Machine-learning estimates, not calculations

{"compound": "monoclinic HfO2", "space_group": "P21/c", "system": "Li on Hf's site next to Lu on Hf's site", "method": "ML-predicted HSE", "remark": "shallow levels aren't counted", "charge-state transition level (1+/2+) referenced to the VBM [eV]": 0.18}